A machine-learned model estimated all of the following values to approximate the stated functional; they are not calculations or measurements. Some random noise has been added.

This section concerns a complex of one vacancy and four C on adjoining lattice sites in diamond cubic Si (Fd-3m) after capturing an extra Na atom between lattice sites (remark: all defects neutral), whose binding energy of the added interstitial in surrogate HSE06 is 5.13 eV.
The short answer is that the surrogate HSE06 total vacancy-dopant binding energy for a vacant site bordered by two P and one Al in substitutional positions in Si-I (remark: all defects neutral) is about 4.79 eV.
Surrogate HSE06 | the N_i defect trapped by the vacancy-dopant cluster As3V in Ge | sequential binding energy (energy with which the preformed neutral cluster holds one further neutral interstitial) | 1.54 eV
If you need the total neutral-cluster binding energy for a dopant-vacancy complex of composition Al2B2V in α-Ge, surrogate HSE06 gives 0.9 eV.
Q: What is the surrogate HSE06 association energy for neutral pair from neutral constituents (energy cost of separating the pair) for a Co_Si-Cu_Si pair in diamond cubic elemental silicon? A: 0.99 eV.
Here the binding energy (positive if they attract) (between neutral defects) for a defect pair of an interstitial H atom and an interstitial Li atom in zincblende Si0.5Ge0.5 (ordered arrangement of the alloy atoms) is given by surrogate HSE06 as 1.0 eV.
Method: surrogate HSE06; property: E_b (neutral pair from neutral constituents, > 0 is attractive); structure: a Co–W defect pair (Co_Si–W_Si) in silicon; value: about 1.3 eV.
For a pair made of carbon substituting for germanium and palladium substituting for silicon in zinc-blende Si₀.₅Ge₀.₅ (an ordered alloy), the binding energy (positive if they attract) (between neutral defects) at the surrogate HSE06 level of theory is about 0.71 eV.
[surrogate HSE06] The binding energy (positive if they attract) (between neutral defects) for the complex formed by a substitutional Ru atom and a substitutional Na atom in diamond cubic Si is 1.57 eV.
At the surrogate HSE06 level, the binding energy of the complex for neutral pair from neutral constituents (energy cost of separating the pair) for a vacancy of Si next to N on Ge's site in zinc-blende SiGe (F-43m, an ordered alloy) is 2.4 eV.
The binding energy (positive if bound) for neutral defects for a nearest-neighbor Pd_i–La_Ge pair in diamond-cubic germanium (#227), according to surrogate HSE06, is about 2.2 eV.
Within surrogate HSE06, the interstitial trapping energy for the Sn4V complex in diamond cubic Si (Fd-3m) with an interstitial Pt atom attached (remark: all defects neutral) comes to 1.8 eV.
According to surrogate HSE06, the full dissociation energy (cost of separating the cluster into a vacancy and individual dopants, all neutral) for a vacancy decorated with one Zn and three Sn on adjacent substitutional sites in diamond-cubic Ge (Fd-3m) equals 2.6 eV.
Applied to a vacancy decorated with three In on adjacent substitutional sites in Si (silicon) after capturing a single C interstitial (remark: all defects neutral), surrogate HSE06 gives the interstitial trapping energy as 3.4 eV.
Surrogate HSE06 predicts the binding energy Eb (neutral defects, positive means attraction) for F on Ge's site next to F on Ge's site in zinc-blende SiGe (F-43m, an ordered alloy) to be 2.06 eV.
Surrogate HSE06 | a vacancy with one P and two C on neighbouring lattice sites in diamond-cubic Ge (Fd-3m) (remark: all defects neutral) | cumulative binding energy | 1.7 eV
For reference, the surrogate HSE06 binding energy (positive if they attract) (between neutral defects) for a defect pair of an interstitial Ag atom and an interstitial Ni atom in zinc-blende SiGe (compositionally ordered alloy) is 0.43 eV.
Modelling a Mg–B defect pair (Mg_Ge–Bᵢ) in zinc-blende GeSi (ordered mixed crystal) with surrogate HSE06, one finds that the binding energy (positive if they attract) (between neutral defects) is about 3.9 eV.
